Machine-learning estimates, not calculations

Task: estimate the ML-r²SCAN+rVV10 result for cubic ZrB12(111)/half-Heusler YNiSb(100) (remark: this method failed a lab check: work of separation).
Answer: separation work 3.09 J/m^2

Q: What does ML-r²SCAN+rVV10 give for β′-NbRu(101)/orthorhombic CaTi2O4(021)?
A: The separation work is 3.52 J/m^2.

Task: estimate the ML-r²SCAN+rVV10 result for Pm-3m FeCo(110) on Ibam Ba2ZnAs2(110) (remark: this method failed a lab check: work of separation).
Answer: separation work 1.2 J/m^2

Q: What does ML-r²SCAN+rVV10 give for cubic LuMg(110)/cubic ZrRu(100)?
A: The separation work is 4.51 J/m^2.

Task: estimate the ML-r²SCAN+rVV10 result for orthorhombic YGe(010)/hexagonal NiAs(10-11).
Answer: separation work 2.52 J/m^2

Task: estimate the ML-r²SCAN+rVV10 result for P63/mmc Nb4AlC3(0001) on Fd-3m LaMg2(111).
Answer: separation work 3.03 J/m^2

Task: estimate the ML-r²SCAN+rVV10 result for cubic La(100)/monoclinic HfSe3(001) (remark: this method failed a lab check: work of separation).
Answer: separation work 3.45 J/m^2

Q: What does ML-r²SCAN+rVV10 give for Sb(0001) on LaAlO3(10−10) (rhombohedral perovskite structure) (remark: this method failed a lab check: a work of adhesion's change between two substrates)?
A: The ideal work of separation (W_sep) is 0.36 J/m^2.

Q: What does ML-r²SCAN+rVV10 give for CrB-type TaB(001)/cubic LaS(100)?
A: The separation work is 2.54 J/m^2.

Q: What does ML-r²SCAN+rVV10 give for Hf(0001) on Al-terminated Ta2AlC(0001) (211 MAX structure) (remark: this method has passed no lab check, and failed one on pairs that react)?
A: The ideal work of separation (W_sep) is 3.78 J/m^2.

Task: estimate the ML-r²SCAN+rVV10 result for Fm-3m Cu(111) on R-3m CsICl2(10-11) (remark: this method failed a lab check: work of separation).
Answer: separation work 1.5 J/m^2

Q: What does ML-r²SCAN+rVV10 give for fcc Pd(100)/tetragonal Ba2PbO4(001) (remark: this method failed a lab check: work of separation)?
A: The separation work is 1.15 J/m^2.